Machine-learning estimates, not calculations

At the ML-predicted r²SCAN+rVV10 level, a film of ZrRh3(100) [Pm-3m] on CuInSe2(101) [I-42d] (remark: this method failed a lab check: work of separation) shows a work of interfacial separation of 2.6 J/m². At the ML-predicted r²SCAN+rVV10 level, a film of Lu(0001) [P63/mmc] on TiTc(110) [Pm-3m] shows a work of interfacial separation of 3.72 J/m². According to ML-predicted r²SCAN+rVV10, a film of TiSi2(010) [Fddd] on Cu2GeTe3(101) [Imm2] has a work of interfacial separation of 1.44 J/m². According to ML-predicted r²SCAN+rVV10, a film of Mo3B2(201) [P4/mbm] on Ba2BiSbO6(11-20) [R-3] (remark: this method failed a lab check: work of separation) has a work of interfacial separation of 2.14 J/m². At the ML-predicted r²SCAN+rVV10 level, a film of HoHg(111) [Pm-3m] on PdCoO2(0001) [R-3m] shows a work of interfacial separation of 4.68 J/m². At the ML-predicted r²SCAN+rVV10 level, a film of TiB(001) [Pnma] on BiCuS2(001) [Pnma] (remark: this method failed a lab check: work of separation) shows a work of interfacial separation of 3.28 J/m². At the ML-predicted r²SCAN+rVV10 level, a film of V2GaC(0001) [P63/mmc] on RbNdS2(10-14) [R-3m] (remark: this method failed a lab check: work of separation) shows a work of interfacial separation of 1.52 J/m². According to ML-predicted r²SCAN+rVV10, a film of Rh2P(111) [Fm-3m] on PaAs2(001) [P4/nmm] has a work of interfacial separation of 2.15 J/m².